Values estimated by a neural network for known or invented materials.

ML-HSE06 run on tetragonal Ag2MnCl4 [I-42m] finished: estimated band gap = 3.57 eV
an ML model of a dielectric-dependent hybrid+SOC run on β-In0.25Ga1.75O3/β-Al0.75In0.5Ga0.75O3 on β-Al0.25Ga1.75O3(−201) (remark: this method failed a lab check) finished: electron barrier from the first layer into the second = 0.23 eV